Within ML-r²SCAN+rVV10, a (0001) slab of Bi₂K₃I₆Br₃ in P3̄m1 is found to have an IP of 6.62 eV.
The (110) surface of Pr2ScP3 in P4/mmm was studied in ML-r²SCAN, where its work function Φ equals 3.97 eV.
The (103) surface of Co9Ge2Si in Immm was studied in ML-r²SCAN, where its surface energy γ equals 1.86 J m-2.
Al₉Pt₃Ca₂ in C2/c was studied in ML-GGA-PBEsol, where its shear modulus G equals 78 GPa.